Estimates from a network trained on simulations

compound	space group	system	functional	remark	result
amorphous S-Sb-P (24 at.% Sb and 18 at.% P, balance S)	-	-	ML-r2SCAN+rVV10	a learned potential made the glass	ΔE_form -0.19 eV per atom
Ge/ZnS0.125Se0.875 heterostructure on Ge(110)	-	-	ML-HSE06 with spin–orbit coupling	this method failed a lab check	valence band lineup (first layer measured from the second layer) 1.60 eV
Y3CuGeS7	P63, no. 173	substitutional As on the S site (As_S)	ML-r2SCAN with HSE06 band edges	further charges may be stable	(0/-) charge transition level above the VBM 0.93 eV
BaTiO3/Ca0.5Pb0.5Hf0.5Ti0.5O3 heterostructure on PbZrO3(001)	-	-	an ML model of a dielectric-dependent hybrid with spin–orbit coupling	this method failed a lab check	conduction band lineup (second layer measured from the first layer) 0.79 eV
arsenic triacetate(02-21) surface	R3c, no. 161	-	ML-DFT-r2SCAN	-	ionisation energy 6.33 eV
Mg3UN4	Pnma, no. 62	-	ML-DFT-r2SCAN	without LO-TO splitting	highest phonon wavenumber at q = 0 (without LO–TO splitting) 774 cm⁻¹
Ni2IrPt2	P63/mmc	-	ML-DFT-r2SCAN	-	plasma energy ħω_p 5.45 eV
Ga2GeTe	I-42d	N on Te's site	ML-r2SCAN+rVV10 with HSE06 band edges	further charges may be stable	(0/-) charge transition level above the VBM 0.00 eV
KSrTiTaO6	C2/c, no. 15	-	ML-TASK	-	estimated band-gap energy 2.82 eV
FrRbAt2O6	Pm, no. 6	-	ML-DFT-r2SCAN	-	bulk modulus B 31.5 GPa
HfTa2N2(11-1) surface	C2, no. 5	-	ML-DFT-PBEsol	-	work function 3.53 eV
Mg3ScN3	R-3m	-	ML-DFT-HSE06	-	electronic contribution to the dielectric constant 5.66
amorphous IGZO (In:Zn:Ga = 50:42:8)	-	-	ML-r2SCAN+rVV10	a learned potential made the glass	material density 6.32 g/cc
vanadium nitride(110) surface	Fm-3m, no. 225	-	ML-DFT-r2SCAN	-	work function 3.76 eV
Mg3SO6	R3, no. 146	-	ML-DFT-HSE06	-	electronic contribution to the dielectric constant 2.90
FOs2Ge2	I4/mmm, no. 139	-	ML-DFT-r2SCAN	-	ρ(300 K) 28.7 uOhm cm
RbZnAuO2	Cccm, no. 66	temperature: 300	ML-DFT-r2SCAN	-	isotopically pure average lattice thermal conductivity at room temperature (r2SCAN, BTE) 1.46 W m-1 K-1
Cs5ThF9(100) surface	P4mm, no. 99	-	ML-r2SCAN+rVV10	-	surface energy γ 0.31 J m⁻²
GeSi15(010) surface	P1, no. 1	-	an ML model of the study of adsorption in HSE06+D4 (starting from r2SCAN+rVV10's structures)	-	adsorption energy of sulfur from HSE06 with the D4 dispersion correction -1.50 eV
CuSAs4·3H2O	Cc, no. 9	-	ML-DFT-r2SCAN	-	bulk modulus B 14.9 GPa
RhZnSn4(101) surface	I4/mcm, no. 140	-	ML-DFT-r2SCAN	-	surface energy γ 0.51 J m⁻²
CaAuTl3(110) surface	I4mm, no. 107	-	ML-DFT-r2SCAN	-	work function 3.57 eV
Ba4AcPS4	I4/m	-	ML-r2SCAN+rVV10	-	estimated band-gap energy 1.08 eV
calcium pyrovanadate(001) surface	P21/c, no. 14	from the bulk band edges	ML-DFT-HSE06	-	ionisation energy 8.52 eV